According to ML-r2SCAN with HSE06 band edges, ScCu in contact with O-terminated diamond(001) (remark: this method failed a lab check) has a barrier height Φ<sub>Bn</sub> of 3.54 eV.
According to ML-r2SCAN with HSE06 band edges, YIn<sub>3</sub> in contact with Ge(110) (remark: this method failed a lab check) has a barrier height Φ<sub>Bn</sub> of 0.50 eV.
According to ML-r2SCAN with HSE06 band edges, GdSi in contact with AlN(000-1) (remark: this method failed a lab check; 4f levels left out) has a barrier height Φ<sub>Bn</sub> of 2.77 eV.
At the ML-r2SCAN with HSE06 band edges level, Pb on AlGaN2(000-1) (remark: this method failed a lab check) shows a barrier height Φ<sub>Bn</sub> of 2.77 eV.
At the ML-r2SCAN with HSE06 band edges level, V3Sb on 6H-SiC(000-1) (remark: this method failed a lab check) shows a barrier height Φ<sub>Bn</sub> of 1.19 eV.
At the ML-r2SCAN with HSE06 band edges level, MgPd in contact with Si(001), with Pd segregation (remark: this method failed a lab check) shows a barrier height Φ<sub>Bn</sub> of 0.54 eV.
According to ML-r2SCAN with HSE06 band edges, Ni<sub>3</sub>Sn<sub>4</sub> in contact with InGaP<sub>2</sub>(001) (remark: this method failed a lab check) has a barrier height Φ<sub>Bn</sub> of 0.92 eV.
According to ML-r2SCAN with HSE06 band edges, Hf3Rh5 on GaAs(001) (remark: this method failed a lab check) has a barrier height Φ<sub>Bn</sub> of 0.57 eV.
At the ML-r2SCAN with HSE06 band edges level, BePd in contact with GaN(0001) (remark: this method failed a lab check) shows a barrier height Φ<sub>Bn</sub> of 0.86 eV.
According to ML-r2SCAN with HSE06 band edges, ScPt on AlGaN2(10-10) (remark: this method failed a lab check) has a barrier height Φ<sub>Bn</sub> of 1.68 eV.
According to ML-r2SCAN with HSE06 band edges, FeB<sub>4</sub> in contact with diamond(001) (remark: this method failed a lab check) has a barrier height Φ<sub>Bn</sub> of 4.55 eV.
At the ML-r2SCAN with HSE06 band edges level, GdB<sub>6</sub> in contact with Si(001), with S segregation (remark: this method failed a lab check; 4f levels left out) shows a barrier height Φ<sub>Bn</sub> of 0.35 eV.
At the ML-r2SCAN with HSE06 band edges level, NbPt<sub>2</sub> in contact with CdTe(001) (remark: this method failed a lab check) shows a barrier height Φ<sub>Bn</sub> of 0.57 eV.
According to ML-r2SCAN with HSE06 band edges, NbAl<sub>3</sub> in contact with c-BN(110) (remark: this method failed a lab check) has a barrier height Φ<sub>Bn</sub> of 2.86 eV.
At the ML-r2SCAN with HSE06 band edges level, IrO<sub>2</sub> in contact with Ge(110) (remark: this method failed a lab check) shows a barrier height Φ<sub>Bn</sub> of 0.44 eV.
According to ML-r2SCAN with HSE06 band edges, Sc on 6H-SiC(0001) (remark: this method failed a lab check) has a barrier height Φ<sub>Bn</sub> of 1.10 eV.
At the ML-r2SCAN with HSE06 band edges level, LaRu2 on In2AsP(001) (remark: this method failed a lab check) shows a barrier height Φ<sub>Bn</sub> of -0.34 eV.
At the ML-r2SCAN with HSE06 band edges level, YAu in contact with Ge(001) (remark: this method failed a lab check) shows a barrier height Φ<sub>Bn</sub> of 0.22 eV.
At the ML-r2SCAN with HSE06 band edges level, VSn2 on AlN(0001) (remark: this method failed a lab check) shows a barrier height Φ<sub>Bn</sub> of 1.78 eV.
According to ML-r2SCAN with HSE06 band edges, Gd on AlN(0001) (remark: this method failed a lab check; 4f levels left out) has a barrier height Φ<sub>Bn</sub> of 1.97 eV.
At the ML-r2SCAN with HSE06 band edges level, Ta<sub>2</sub>Co in contact with GaSb(110) (remark: this method failed a lab check) shows a barrier height Φ<sub>Bn</sub> of 0.31 eV.
At the ML-r2SCAN with HSE06 band edges level, InBi in contact with ZnO(0001) (remark: this method failed a lab check) shows a barrier height Φ<sub>Bn</sub> of -0.35 eV.
At the ML-r2SCAN with HSE06 band edges level, Pt<sub>3</sub>In in contact with Ge(001) (remark: this method failed a lab check) shows a barrier height Φ<sub>Bn</sub> of 0.67 eV.
According to ML-r2SCAN with HSE06 band edges, LaB<sub>6</sub> in contact with AlGaN<sub>2</sub>(000-1) (remark: this method failed a lab check) has a barrier height Φ<sub>Bn</sub> of 1.85 eV.
At the ML-r2SCAN with HSE06 band edges level, Au5Sn on 6H-SiC(000-1) (remark: this method failed a lab check) shows a barrier height Φ<sub>Bn</sub> of 0.98 eV.
According to ML-r2SCAN with HSE06 band edges, Ti<sub>2</sub>Pd<sub>3</sub> in contact with Si(110) (remark: this method failed a lab check) has a barrier height Φ<sub>Bn</sub> of 0.53 eV.
At the ML-r2SCAN with HSE06 band edges level, V<sub>3</sub>Ge in contact with In<sub>2</sub>AsP(001) (remark: this method failed a lab check) shows a barrier height Φ<sub>Bn</sub> of 0.04 eV.
According to ML-r2SCAN with HSE06 band edges, ScAg<sub>4</sub> in contact with SiGe(110) (remark: this method failed a lab check) has a barrier height Φ<sub>Bn</sub> of 0.54 eV.
According to ML-r2SCAN with HSE06 band edges, SrVO<sub>3</sub> in contact with InGaP<sub>2</sub>(110) (remark: this method failed a lab check) has a barrier height Φ<sub>Bn</sub> of 0.83 eV.
According to ML-r2SCAN with HSE06 band edges, ZrNi<sub>2</sub>Si<sub>2</sub> in contact with diamond(111) (remark: this method failed a lab check) has a barrier height Φ<sub>Bn</sub> of 4.26 eV.
At the ML-r2SCAN with HSE06 band edges level, TiNi in contact with BeTe(001) (remark: this method failed a lab check) shows a barrier height Φ<sub>Bn</sub> of 1.68 eV.
At the ML-r2SCAN with HSE06 band edges level, Ta<sub>5</sub>B<sub>6</sub> in contact with AlGaSb<sub>2</sub>(001) (remark: this method failed a lab check) shows a barrier height Φ<sub>Bn</sub> of 0.52 eV.